P4/mmm TaRu(110) on Pm-3m BaZrO3(100); ML-r2SCAN+rVV10 with HSE06 band edges (remark: this method failed a lab check); electron barrier 0.87 eV
HgBeS2 (Pna21), point defect Cr_{i}, at the allowed chemical potentials that minimize its formation energy; ML-r2SCAN with HSE06 band edges (remark: further charges may be stable); formation energy with Fermi level in mid gap 2.14 eV
YAuPb (F-43m); ML-r2SCAN+rVV10; predicted band gap 0.00 eV
Sr3Pd2Al2 (Pbcm), interchange of one Al atom and one Pd atom, charge: 0; ML-r2SCAN; energy to exchange two nearby atoms 0.78 eV
niobium dioxide (I41/a), point defect N_{O}; ML-HSE06 (remark: further charges may be stable); transition level above valence band (+1/0) 0.37 eV
Sr6La4Hf5 (Fmm2); ML-r2SCAN+rVV10; shear modulus 14.5 GPa
CuZn3InS5 (C2221), (130) surface; an ML model of the study of adsorption in HSE06+D4 (starting from r2SCAN's structures); adsorption energy of O by HSE06+D4 2.50 eV
LaCuMgS3 (P21/m), point defect N_{S}; ML-r2SCAN with HSE06 band edges (remark: further charges may be stable); transition level above valence band (0/-1) 0.16 eV